Estimated by a model fitted to DFT

monoclinic HfO2, La on the Hf site paired with a missing Hf atom | ML-HSE06 (remark: shallow levels aren't counted) | charge transition level (-3/-5) below the conduction band minimum: 3.13 eV
α-quartz SiO2, extra, interstitial sodium atom beside an extra, interstitial fluorine atom | ML-HSE06 | binding energy of the complex formed via F_i(-1) + Na_i(+1) → F_i–Na_i(0): 1.41 eV
wurtzite GaN, N vacancy next to the Mg_Ga substitutional defect | ML-predicted HSE06 | energy released by the reaction Mg_Ga(-1) + v_N(+1) → Mg_Ga–v_N(0): 0.95 eV
alpha-quartz GeO2 [P3121], single Br atom replacing O paired with the Mg_Ge substitutional defect at nearest-neighbour distance | estimated HSE06 | binding energy when E_F lies at mid-gap: 2.33 eV
YOF [R-3m], Nb migration by the interstitial mechanism, rhombohedral, charge +2 | ML-r2SCAN | migration energy: 1.68 eV
hafnon (HfSiO4), complex of Sn substituting for Si and substitutional Se on the O site at nearest-neighbour separation | ML-HSE06 (remark: shallow levels aren't counted) | transition level above valence band (+2/+1): 1.66 eV
InGaZnO4 [P2/m], one Ti atom in place of a host In atom with substitutional Li on the Zn site as its nearest neighbour, an ordered alloy | ML-predicted HSE06 | reaction energy gain for Li_Zn(0) + Ti_In(+1) → Li_Zn–Ti_In(+1): 0.09 eV
monoclinic ZrO2 [P21/c], P_O substitutional defect next to the Zr vacancy | ML-estimated HSE06 | binding energy (positive if they attract) (P_O(+5) + v_Zr(-2) → P_O–v_Zr(+3)): 7.89 eV